At the ML-r2SCAN level, TaV2Mo (F-43m) shows a ħω_p of 5.8 eV.

At the ML-PBEsol + spin-orbit coupling level, ordered Si0.5Ge0.5Ir (C2/c) shows a ρ(300 K) of 50 μΩ-cm.

According to ML-r2SCAN+rVV10, the ML α-In2Se3 (tetrahedral In down)/Bi(01-12) interface has an unrelaxed work of adhesion of 0.3 J/m2.

According to ML-r2SCAN, Ni0.45Y0.4Ta0.15 glass (remark: a learned potential made the glass) has an energy of formation of -0.1 eV/atom.

At the ML-r2SCAN+rVV10 with HSE06 band edges level, Li on Zn's site in Zn2TeSe (P-4m2) (remark: further charges may be stable) shows an acceptor ionization energy (0/−1) of 0.0 eV.

At the ML-HSE06 level, amorphous Te0.37S0.3Sb0.28As0.05 (remark: a learned potential made the glass) shows a predicted gap without tail states of 1.5 eV.

According to ML-r2SCAN with HSE06 band edges, Si substituting for P (Si_P) in ordered In0.5Ga0.5P (P-4m2) (in the growth that favours it most) (remark: further charges may be stable) has an E_form (EF at midgap) of 0.8 eV.

At the ML-r2SCAN level, AuHF2(112) surface (I4/mcm) shows a specific surface energy of 0.1 J/m2.